These calculated values have been blurred a little, so none is exact.

We consider β-Ga2O3(100) with a VB overlayer (remark: this method failed its lab check), for which the approximate r2SCAN with HSE06 band edges electron barrier is about -0.20 eV.
If approximate r2SCAN with HSE06 band edges is used for YB12 on AlGaN2(000-1) (remark: this method failed its lab check), the resulting hole barrier is 3.59 eV.
When InVO4(001)/tetragonal GeO2(100) is treated with approximate r2SCAN+rVV10 with HSE06 band edges, the valence offset (film less substrate) is about -0.2 eV.
The approximate DFT-r2SCAN data give the lowest energy found relative to the nearest pair (charge +1, 3.62 Å apart) for the carbon-fluorine pair (C_Si–F_O) in low quartz (silicon dioxide) as 1.99 eV.
Next is crystalline Nb3TaC4/a-HfO2, with 7 O/nm² at the interface (remark: a learned potential made the glass), where approximate DFT-r2SCAN puts the unrelaxed work of separation at about 2.24 J/m².
Result for a Σ11(332) grain boundary in Rh, second form, with C in hole 1 and S for its roomy atom and C for its tight atom, approximate r2SCAN (Ansatz, on a learned potential's structure, mesh ang: 32) level, segregation energy per defect: -0.02 eV.
When an aluminum–arsenic divacancy (V_Al–V_As) in aluminum arsenide (remark: v_Al can rearrange into a lower defect) is treated with approximate DFT-r2SCAN, the binding energy (positive if they attract) (v_Al(0) + v_As(+1) → v_Al–v_As(+1)) is 2.2 eV.
In approximate DFT-HSE06, the binding energy (positive if they attract) (between neutral defects) associated with the carbon-oxygen pair (C_As–O_As) in aluminum arsenide is 2.08 eV.
